# Estimates from a network trained on simulations (not simulated directly)

[ML-r²SCAN+rVV10] BaHCl (P4/nmm), at 300 K: isotope-pure lattice thermal conductivity (LTC) = 4 W/m·K
[ML-DFT (r2SCAN)] Sc6Ti9Nb6Ge2C15 (Pmm2), (001) surface: specific surface energy = 1.5 J m⁻²
[ML-r²SCAN+rVV10 with HSE06 band edges] P2S3 (P21/c), O on P's site (remark: further charges may be stable): transition level ε(0/+1) measured from the VBM = 1.0 eV
[ML-DFT (r2SCAN)] Ga2Au6Ba (P4/mmm): predicted VBM–CBM gap = 0.0 eV